amorphous SiO2–HfO2 dielectric stack incorporating a layer of Ac–Ce–O with cation fractions of 50% Ac and 50% Ce / ML-DFT-r2SCAN (remark: a learned potential made the glass; this method failed a lab check; the HfO2 is largely crystalline) / ΔV_T -0.540 V
amorphous SiO2/HfO2 stack with an oxide layer whose cations are 50% gallium and 50% vanadium at a combined areal density of 10.9×10¹⁴ cm⁻² / ML-DFT-r2SCAN (remark: a learned potential made the glass; this method failed a lab check; the HfO2 is largely crystalline) / ΔV_T -0.018 V
amorphous SiO2–HfO2 dielectric stack incorporating a layer of Li–B–O with cation fractions of 75% Li and 25% B / ML-DFT-r2SCAN (remark: a learned potential made the glass; this method failed a lab check; the HfO2 is largely crystalline) / ΔV_T -0.806 V
amorphous SiO2–HfO2 dielectric stack incorporating a layer of Ca–Rb–O with cation fractions of 75% Ca and 25% Rb / ML-DFT-r2SCAN (remark: a learned potential made the glass; this method failed a lab check; the HfO2 is largely crystalline) / ΔV_T -1.215 V
amorphous SiO2–HfO2 dielectric stack incorporating a layer of Pb–Tc–O with cation fractions of 50% Pb and 50% Tc / ML-DFT-r2SCAN (remark: a learned potential made the glass; this method failed a lab check; the HfO2 is largely crystalline) / ΔV_T -0.618 V
amorphous SiO2/HfO2 with an oxide layer of 75% Dy and 25% Nd / ML-DFT-r2SCAN (remark: a learned potential made the glass; this method failed a lab check; the HfO2 is largely crystalline) / ΔV_T -0.440 V
amorphous SiO2–HfO2 dielectric stack incorporating a layer of Mo–Sn–O with cation fractions of 50% Mo and 50% Sn / ML-DFT-r2SCAN (remark: a learned potential made the glass; this method failed a lab check; the HfO2 is largely crystalline) / ΔV_T -0.174 V
amorphous SiO2–HfO2 dielectric stack incorporating a layer of In–V–O with cation fractions of 50% In and 50% V / ML-DFT-r2SCAN (remark: a learned potential made the glass; this method failed a lab check; the HfO2 is largely crystalline) / ΔV_T -0.144 V